This document contains no calculations or measurements, only machine-learned estimates of what each named method would give. Some random noise has been added.

The ML-predicted r2SCAN number for the dopant segregation energy (positive if the dopant prefers the semiconductor interior to every interface site) of a substitutional Sn atom sitting between the amorphous Si0.7Ge0.3O2 film and the Si(001) surface (remark: an idealized interface; a learned potential made the glass) is -0.2 eV.
ML-predicted r2SCAN interface segregation energy for substitutional Be on the Si site at the interface that Si(111) forms with ErBi (remark: an idealized interface): about -1.75 eV.
Within the ML-predicted r2SCAN approximation, the interfacial segregation energy (energy at the preferred interface site, taking the semiconductor interior as zero) for a single F interstitial at the junction of NiSi and SiGe(001) (remark: an idealized interface) takes the value about -0.96 eV.
ML-predicted r2SCAN minimum segregation energy (interface minus semiconductor interior, at the most favourable site) for an interstitial Ti atom at the interface that Si(110) forms with Ta3Au (remark: an idealized interface): -3.3 eV.
For the P_Si substitutional defect placed at the Ti5Ge3-on-SiGe(110) interface (remark: an idealized interface), the segregation energy per dopant atom expected from ML-predicted r2SCAN is -1.6 eV.
Q: What is the ML-predicted r2SCAN interface segregation energy (lowest-energy interface site minus semiconductor bulk site) for the P_Si substitutional defect at the boundary between Si(110) and a film of Er (remark: an idealized interface)? A: -1.3 eV.
ML-predicted r2SCAN | one Bi atom in place of a host Si atom located at the Si(001)/WSi2 boundary (remark: an idealized interface) | segregation energy (minimum dopant energy over interface sites minus its energy within the semiconductor) | -0.9 eV
Within ML-predicted r2SCAN, the minimum segregation energy (interface minus semiconductor interior, at the most favourable site) for the N_Si substitutional defect at the buried interface of IrSn-covered Si(001) (remark: an idealized interface) comes to -1.60 eV.
Question: For an interface between HfRu (relaxed from COD 1538250) and Si(110) containing N occupying one Si site (remark: an idealized interface), what is the segregation energy in ML-predicted r2SCAN? Answer: about -3.2 eV.
Evaluating the interfacial dopant segregation energy for an extra Ni atom between lattice sites placed at the Sr5Si3-on-SiGe(001) interface (remark: an idealized interface) with ML-predicted r2SCAN gives -0.8 eV.
We report the ML-predicted r2SCAN dopant segregation energy for the Sc_i defect at the Mo (bcc)/SiGe(001) interface (remark: an idealized interface) as -2.8 eV.
Within ML-predicted r2SCAN, the segregation energy (best interface site versus semiconductor bulk, negative values favour pile-up) for one Se atom in place of a host Si atom at the junction of amorphous Ta0.7La0.3O2.2 and Si(001) (remark: an idealized interface; a learned potential made the glass) comes to -0.91 eV.
Result for substitutional Ga at the HfGe/Si(110) interface (remark: an idealized interface), ML-predicted r2SCAN level, dopant segregation energy (positive if the dopant prefers the semiconductor interior to every interface site): -1.0 eV.
Evaluating the interface segregation energy (lowest-energy interface site minus semiconductor bulk site) for the Li interstitial at the boundary between Si(110) and a film of HfOs (relaxed from COD 1523505) (remark: an idealized interface) with ML-predicted r2SCAN gives about -0.65 eV.
